Estimates, from a fitted model

For each compound: ML-estimated ion-clamped dielectric constant; ML-estimated Debye temperature [K]; ML-estimated melting temperature [kelvins]
Cu2Bi2Se5 is 15.9 169 859
CdSe0.95Te0.05 is 6.2 181 1451
Al0.96In0.04N is 4.25 891 2544
Pb2SeBr2 is 8.0 136 830
Co2S3 is 13.9 454 1317
BeGeP2 is 9.3 554 1633
PdNCl is 6.7 205 698
LiZnCl3 is 2.81 224 567